Within an ML model of a learned potential, a-SiSbSeS (atomic ratio Si:Sb:Se:S = 28:5:45:22) is found to have a density of 2.86 g/cm³.

Within ML-r2SCAN, quasi-harmonic to first order, CuNb2O6 (space group P21/c) is found to have a mean linear thermal expansion at 300 K by r2SCAN of 7.0 10⁻⁶/K.